Estimates for ideal, clean interfaces

We ran surrogate r²SCAN+rVV10 on Fm-3m MgO(100) on P42/mnm ZnF2(101) and found that its work of separation is 0.69 J m-2.